Approximate values from a learned model for known or invented materials:

When Al$_2$O$_3$-SiO$_2$-Ta$_2$O$_5$-TiO$_2$ glass (34.6 mol% SiO$_2$, 15 mol% TiO$_2$ and 12.8 mol% Ta$_2$O$_5$, balance Al$_2$O$_3$) is calculated with an ML model of a learned potential, the mass density ρ$_m$ is 3.69 g/cm^3.